Estimated by a model fitted to DFT

alpha-Al2O3 (R-3c), Cd on Al's site next to F on O's site by ML-HSE => binding energy for neutral defects (positive if bound) 7.88 eV
polar orthorhombic HfO2 (Pca21), Cd–Be complex (Cd_Hf–Be_i) by ML-HSE => binding energy for (Cd_Hf-Be_i)^0 formed from Cd_Hf^2- + Be_i^2+ (positive if bound) 1.45 eV
Si, N–Na complex (N_i–Na_i) by ML-HSE => binding energy for Fermi energy at the conduction band edge (positive if bound) 1.2 eV
quartz (SiO2) (P3221), vacancy–Cr complex (V_Si–Cr_i) by estimated HSE => binding energy for Fermi energy at the valence band edge (positive if bound) 2.66 eV
4H-SiC (P63mc), Cl on C's site next to interstitial Cl by surrogate HSE => binding energy for (Cl_C-Cl_i)^0 formed from Cl_C^+ + Cl_i^- (positive if bound) 1.74 eV
baddeleyite (ZrO2), As–Ge complex (AsZr–GeZr) by ML-predicted HSE => binding energy for neutral defects (positive if bound) 0.33 eV
ZrHfO4 (Pc), Ge–vacancy complex (GeZr–VHf), ordered alloy by ML-HSE => binding energy for (Ge_Zr-V_Hf)^2- formed from Ge_Zr^0 + V_Hf^2- (positive if bound) 0.63 eV
zincblende SiGe, Be–K complex (BeGe–KGe), ordered alloy by estimated HSE => binding energy for (Be_Ge-K_Ge)^2- formed from Be_Ge^2- + K_Ge^0 (positive if bound) 0.84 eV